Estimates for ideal, clean interfaces

## Pnma ThS2(011) on Fm-3m BaSe(100)
ML-r2SCAN+rVV10 results
work of separation: 0.5 J/m²

## Fm-3m HfC(100) on C2/c CaAl4O7(110)
ML-r2SCAN+rVV10 results
remark: this method failed a lab check: work of separation
work of separation: 1.3 J/m²

## fcc Cu (100) grown on cubic TiIr3 (100)
ML-r2SCAN+rVV10 results
work of separation: 4 J/m²

## cubic Ir (100) grown on hexagonal K3Bi (10-10)
ML-r2SCAN+rVV10 results
remark: this method failed a lab check: work of separation
work of separation: 1.7 J/m²

## hexagonal Co (0001) grown on hexagonal InN (0001)A
ML-r2SCAN+rVV10 results
remark: this method failed a lab check: work of separation
work of separation: 2.9 J/m²

## CrB-type TaB (001) grown on orthorhombic SrSn (010)
ML-r2SCAN+rVV10 results
work of separation: 2 J/m²

## Fm-3m Au(110) on P42/ncm AuBr(001)
ML-r2SCAN+rVV10 results
remark: this method failed a lab check: work of separation
work of separation: 0.5 J/m²

## cubic LaCd (110) grown on orthorhombic SrZnO2 (100)
ML-r2SCAN+rVV10 results
remark: this method failed a lab check: work of separation
work of separation: 1.7 J/m²